Estimated by a model fitted to DFT

W2B(101) on a SrO(100) substrate | ML-predicted r2SCAN+rVV10 (remark: this method failed a lab check: work of separation) | work of separation: 1.61 J/m²
Nb4O5(100) on a Ge(110) substrate | ML-predicted r2SCAN+rVV10 (remark: this method failed a lab check: work of separation) | work of separation: 2.56 J/m²
TiN(001) on NbN(001) (rock salt structure) | ML-predicted r2SCAN+rVV10 (remark: this method has passed no lab check, and failed one on pairs that react) | work of separation: 1.18 J/m²
α-W(110) on a Na(111) substrate | ML-predicted r2SCAN+rVV10 | work of separation: 1.42 J/m²
Sc3InN(110) on a SnO2(110) substrate | ML-predicted r2SCAN+rVV10 (remark: this method failed a lab check: work of separation) | work of separation: 2.8 J/m²
Mg(10-10) on a Nd2O2Te(103) substrate | ML-predicted r2SCAN+rVV10 (remark: this method failed a lab check: work of separation) | work of separation: 0.78 J/m²
La2Zr2O7(110) on a BiOF(001) substrate | ML-predicted r2SCAN+rVV10 | work of separation: 0.66 J/m²
Ru(0001)–HfSi(210) (FeB type) interface | ML-predicted r2SCAN+rVV10 (remark: this method has passed no lab check, and failed one on pairs that react) | work of separation: 4.24 J/m²
CoAl(110)–LiTaO3(11−20) (lithium niobate type) interface | ML-predicted r2SCAN+rVV10 (remark: this method failed a lab check: a work of adhesion's change between two substrates) | work of separation: 1.39 J/m²
Fe(110) on an ε-GaSe(0001) substrate | ML-predicted r2SCAN+rVV10 (remark: this method failed a lab check: work of separation) | work of separation: 0.82 J/m²
Pd(110) on a MoP2(111) substrate | ML-predicted r2SCAN+rVV10 | work of separation: 3.65 J/m²
Cmcm BaZnOS(110) on P4/nmm BaHBr(001) | ML-predicted r2SCAN+rVV10 | work of separation: 0.65 J/m²
Ce(111) on La-ended La2SiO5(010) (X1 oxyorthosilicate structure) | ML-predicted r2SCAN+rVV10 (remark: this method failed a lab check: a work of adhesion's change between two substrates) | work of separation: 1.42 J/m²
ZrTe2(0001) on a SnS(100) substrate | ML-predicted r2SCAN+rVV10 (remark: this method failed a lab check: work of separation) | work of separation: 0.34 J/m²
Pd4Se(100) on a GaAs(110) substrate | ML-predicted r2SCAN+rVV10 (remark: this method failed a lab check: work of separation) | work of separation: 2.35 J/m²
PdHg(101) on an Al(100) substrate | ML-predicted r2SCAN+rVV10 | work of separation: 2.53 J/m²
Sb(0001) on a Ca2PI(0001) substrate | ML-predicted r2SCAN+rVV10 (remark: this method failed a lab check: work of separation) | work of separation: 0.19 J/m²
TiRe(111) on a BiI3(0001) substrate | ML-predicted r2SCAN+rVV10 (remark: this method failed a lab check: work of separation) | work of separation: 1.55 J/m²
Cmcm HfGe2(001) on R-3m Sb2Te3(0001) | ML-predicted r2SCAN+rVV10 (remark: this method failed a lab check: work of separation) | work of separation: 0.64 J/m²
Co2FeAl(110) on a MgAg(100) substrate | ML-predicted r2SCAN+rVV10 | work of separation: 2.56 J/m²
Bi2O2S(110) on a tetragonal BaTiO3(100) substrate | ML-predicted r2SCAN+rVV10 | work of separation: 1.05 J/m²
Pt(110) on a ZrB2(0001) substrate | ML-predicted r2SCAN+rVV10 | work of separation: 6.26 J/m²
NbIr3(111) on a CoPt(001) substrate | ML-predicted r2SCAN+rVV10 | work of separation: 4.88 J/m²
P-3m1 ZrS2(0001) on Fm-3m K2Te(111) | ML-predicted r2SCAN+rVV10 | work of separation: 0.26 J/m²